Surrogate-model predictions

TiGe2(111) (Fddd) on a Gd2BiO2(001) (I4/mmm) substrate by estimated r2SCAN+rVV10 => work of separation 2.15 J/m²
MgO2H2(0001) (P-3m1) on an InSb(111)A (F-43m) substrate by estimated r2SCAN+rVV10 => work of separation 0.3 J/m²
Bi2OS2(001) (P4/nmm) on a PbO(100) (Pbcm) substrate by estimated r2SCAN+rVV10 => work of separation 0.34 J/m²
RbTmO2(10-11) (R-3m) on a Sr2PdO3(001) (Immm) substrate by estimated r2SCAN+rVV10 => work of separation 0.47 J/m²
Ti3AlN(110) (Pm-3m) on a NbSi2(10-10) (P6222) substrate by estimated r2SCAN+rVV10 => work of separation 4.33 J/m²
LaNi2(111) (Fd-3m) on a W(100) (Im-3m) substrate by estimated r2SCAN+rVV10 => work of separation 3.49 J/m²
Na(110) (Im-3m) on a Co(110) (Fm-3m) substrate by estimated r2SCAN+rVV10 => work of separation 1.41 J/m²
TiC(100) (Fm-3m) on a NbAu2(10-11) (P6/mmm) substrate by estimated r2SCAN+rVV10 => work of separation 2.3 J/m²
TaB(010) (Cmcm) on an Au(100) (Fm-3m) substrate by estimated r2SCAN+rVV10 => work of separation 3.88 J/m²
WC(11-20) (P-6m2) on a Ta5Si3(101) (I4/mcm) substrate by estimated r2SCAN+rVV10 => work of separation 5.46 J/m²
ZnSe2(100) (Pa-3) on a SrHCl(001) (P4/nmm) substrate by estimated r2SCAN+rVV10 => work of separation 0.22 J/m²
InGaAs2(100) (P-4m2) [zincblende (110)] on an AlInN2(100) (Pmc21) [wurtzite (11-20)] substrate by estimated r2SCAN+rVV10 => work of separation 1.28 J/m²
LaPt2(100) (Fd-3m) on a PtSe2(0001) (P-3m1) substrate by estimated r2SCAN+rVV10 => work of separation 1.41 J/m²
WN(0001) (P-6m2) on a VH2(111) (Fm-3m) substrate by estimated r2SCAN+rVV10 => work of separation 5.44 J/m²
Co(10-11) (P63/mmc) on a P(010) (Cmce) substrate by estimated r2SCAN+rVV10 (remark: this method failed a lab check: work of separation) => work of separation 3.02 J/m²
P-3m1 MgI2(0001) on P63/mmc Li3P(10-10) by estimated r2SCAN+rVV10 => work of separation 0.17 J/m²
ScSb(100) (Fm-3m) on a SnO(001) (P4/nmm) substrate by estimated r2SCAN+rVV10 (remark: this method failed a lab check: work of separation) => work of separation 0.39 J/m²
ScPd3(100) (Pm-3m) on a BaMgF4(010) (Cmc21) substrate by estimated r2SCAN+rVV10 (remark: this method failed a lab check: work of separation) => work of separation 0.96 J/m²
HfC(100) (Fm-3m) on a Pr(0001) (P63/mmc) substrate by estimated r2SCAN+rVV10 => work of separation 2.18 J/m²
P4/mmm CuAu(101) on P63/mmc CuS(0001) by estimated r2SCAN+rVV10 => work of separation 1.58 J/m²
Zr5Al3C(10-10) (P63/mcm) on a NdOBr(001) (P4/nmm) substrate by estimated r2SCAN+rVV10 (remark: this method failed a lab check: work of separation) => work of separation 0.45 J/m²
Ba2CaWO6(110) (I4/m) on an InN(11-20) (P63mc) substrate by estimated r2SCAN+rVV10 => work of separation 1.87 J/m²
TiSi2(010) (Cmcm) on a CrB4(101) (Pnnm) substrate by estimated r2SCAN+rVV10 => work of separation 3.51 J/m²
In(001) (I4/mmm) on a SrZn2As2(10-11) (P-3m1) substrate by estimated r2SCAN+rVV10 (remark: this method failed a lab check: work of separation) => work of separation 0.65 J/m²
Th(100) (Fm-3m) on a Ba3GeO(010) (Pnma) substrate by estimated r2SCAN+rVV10 (remark: this method failed a lab check: work of separation) => work of separation 0.98 J/m²
V6Si5(011) (Ibam) on an YGe(010) (Cmcm) substrate by estimated r2SCAN+rVV10 => work of separation 2.47 J/m²
NbGa3(001) (I4/mmm) on a Nb5N6(10-10) (P63/mcm) substrate by estimated r2SCAN+rVV10 => work of separation 3.38 J/m²
Y(0001)/LiYF4(101) by estimated r2SCAN+rVV10 (remark: this method failed a lab check: a work of adhesion's change between two substrates) => work of separation 0.85 J/m²
Ti(0001) (P63/mmc) on a LaMg3(100) (Fm-3m) substrate by estimated r2SCAN+rVV10 => work of separation 2.41 J/m²
Sr3BiN(100) (Pm-3m) on a CuCl(100) (F-43m) substrate by estimated r2SCAN+rVV10 => work of separation 1.32 J/m²
Ti6O(10-10) (P-31c) on a CaZn2P2(0001) (P-3m1) substrate by estimated r2SCAN+rVV10 (remark: this method failed a lab check: work of separation) => work of separation 2.98 J/m²
PtSi(101) (Pnma) on a Sb2Te2Se(0001) (R-3m) substrate by estimated r2SCAN+rVV10 (remark: this method failed a lab check: work of separation) => work of separation 0.82 J/m²